Estimated by a model fitted to DFT

{"formula": "Re(101̄0) on top of As₂Te₃(001)", "xc": "estimated r²SCAN+rVV10", "remark": "this method failed a lab check: work of separation", "work of separation W_sep [J/m2]": 2.96}
{"formula": "P63/mmc Nb4AlC3(0001) on Pm-3m ScRh3(100)", "xc": "estimated r²SCAN+rVV10", "work of separation W_sep [J/m2]": 5.76}
{"formula": "Ti₂GaC(0001) on top of body-centered cubic W(100)", "xc": "estimated r²SCAN+rVV10", "work of separation W_sep [J/m2]": 4.73}
{"formula": "InBi(001) on top of TiSi(110)", "xc": "estimated r²SCAN+rVV10", "work of separation W_sep [J/m2]": 1.12}
{"formula": "Mo(110) deposited on TiB(210)", "xc": "estimated r²SCAN+rVV10", "remark": "this method has passed no lab check, and failed one on pairs that react", "work of separation W_sep [J/m2]": 4.79}
{"formula": "Pd₃Sn(111) on top of t-HfO₂(101)", "xc": "estimated r²SCAN+rVV10", "remark": "this method failed a lab check: work of separation", "work of separation W_sep [J/m2]": 0.86}
{"formula": "BaPd(010) on top of LaMg₃(111)", "xc": "estimated r²SCAN+rVV10", "work of separation W_sep [J/m2]": 1.09}
{"formula": "SrTiO₃(110) on top of KBr(110)", "xc": "estimated r²SCAN+rVV10", "work of separation W_sep [J/m2]": 0.51}